Estimates, from a fitted model

Each compound, then its ML-estimated elastic constant C44 [GPa]
Nd5Ge4RhO17 is 51
ZrSe0.864S0.036 is 68
cadmium oxide Cd8O is 19.6
SiC0.95P0.05 is 173
intermetallic YbZn3 [Pm-3m, #221] is 45.8
intermetallic In0.87Ag0.0437Cu0.0023Pd1.084 is 43.9
copper beryllium oxide Cu0.06Be0.94O is 104
vanadium digermanide is 101
Eu2Cd2SiO6 is 42.8
intermetallic PdRh2 is 137
intermetallic Gd0.4La0.6 is 17.4
NbVCr is 51
ordered Si11.5Sn11.5Rh27 is 78
Ta0.92Ti0.08B1.92 is 243
intermetallic Pt2Rh is 113
intermetallic Ti6Al16Ni7 is 103